Estimates from a network trained on simulations for possibly hypothetical materials.

We ran ML-HSE06 on Be8Sn4SeS3 (space group Aem2, #39) and found that its estimated E_gap is 0.00 eV. When KCrSnS4 (space group Pm, #6) is calculated with ML-GW (G0W0@r²SCAN), the estimated E_gap is 2.43 eV. When LiLuSnTe3 (space group P21/m) is calculated with ML-HSE06, the estimated E_gap is 1.46 eV. We ran ML-HSE06 on Ba2Au2ZnF12 (space group P-1, #2) and found that its estimated E_gap is 4.30 eV. We ran ML-G0W0 with spin-orbit coupling on MgSe2 (space group Pa-3, #205) and found that its estimated E_gap is 3.17 eV. When Rb4TeSe5 (space group P-1, #2) is calculated with ML-G0W0 with spin-orbit coupling, the estimated E_gap is 2.24 eV. We ran ML-HSE06 on Be8BCl3Br16 (space group Pmm2) and found that its estimated E_gap is 5.25 eV. We ran ML-HSE06 on C8H9N5O2S (space group P-1, #2) and found that its estimated E_gap is 3.67 eV. We ran ML-HSE06 on Ba3H5F (space group Cmcm, #63) and found that its estimated E_gap is 3.32 eV. We ran ML-DD-RSH-CAM with spin-orbit coupling on SrBi2O4 (space group C2/m, #12) and found that its estimated E_gap is 4.53 eV. When TlCd3TiTa3O14 (space group R-3m) is calculated with ML-HSE06, the estimated E_gap is 3.00 eV. When Fr6Te2S (space group P-62m, #189) is calculated with ML-HSE06, the estimated E_gap is 2.00 eV. We ran ML-HSE06 on RaLa3Ni2O8 (space group P213, #198) and found that its estimated E_gap is 0.57 eV. We ran ML-HSE06 on CuTcO4 (space group Fd-3m) and found that its estimated E_gap is 1.88 eV. We ran ML-HSE06 on CaYS3 (space group C2/c) and found that its estimated E_gap is 2.75 eV. When LaInS3 (space group Pnma, #62) is calculated with ML-HSE06, the estimated E_gap is 1.96 eV. When PaSbO4 (space group I41/amd, #141) is calculated with ML-HSE06, the estimated E_gap is 3.01 eV. We ran ML-HSE06 on MnO5 (space group Pbcm, #57) and found that its estimated E_gap is 1.58 eV. When Hf3Sc3Cu2Sn4Pd6 (space group R3m) is calculated with ML-HSE06, the estimated E_gap is 0.00 eV. When Fr3K3In3AsS9 (space group I4/mmm) is calculated with ML-HSE06, the estimated E_gap is 2.96 eV. When Bi2SiSe4 (space group R-3m, #166) is calculated with ML-HSE06, the estimated E_gap is 0.72 eV. When Cs2AgBr7 (space group I4/mcm) is calculated with ML-GW (G0W0@r²SCAN), the estimated E_gap is 1.64 eV. We ran ML-HSE06 on CuRh5S8 (space group F-43m, #216) and found that its estimated E_gap is 0.00 eV. When Cu2AuSbTe4 (space group C2, #5) is calculated with ML-HSE06, the estimated E_gap is 0.00 eV.